Learned estimates of DFT results for real and hypothetical materials (not calculations):

We ran ML-HSE06 with spin–orbit coupling on the GaSb–CdMgSe (Cd fraction 0.9375) heterointerface on a (001) InAs substrate and found that its predicted energy gap of Cd0.9375Mg0.0625Se is 1.48 eV.
We ran ML-DFT-r2SCAN on C4H14Cl2N2OV in #15 and found that its lattice vibrational free energy at 600 K is 141 meV atom⁻¹.
We ran ML-DFT-r2SCAN on RhPd8Al2 in #12 and found that its crystal binding energy relative to isolated atoms is 4.57 eV per atom.
When Be5Sn3Si2P10 in #119 is calculated with ML-r²SCAN+rVV10, the density is 3.46 g cm⁻³.
When K15Nb3O16 in Pbam is calculated with ML-r²SCAN+U, the constant-volume specific heat capacity at 298 K is 0.656 J g⁻¹ K⁻¹.
When MgYMnO4 in #107 is calculated with ML-r²SCAN+U, the universal anisotropy index A^U is 0.34.
We ran ML-DFT-r2SCAN on DySb(AsO4)2 in #119 and found that its density of states effective mass for electrons is 1.47 m_0.
We ran ML-DFT-r2SCAN on LiSc2AgP4O14 in #5 and found that its density is 3.38 g cm⁻³.